P21/m HfS3(001) on Pnma YCuS2(100) / ML-r2SCAN+rVV10 / minimum interfacial distance 3.18 Å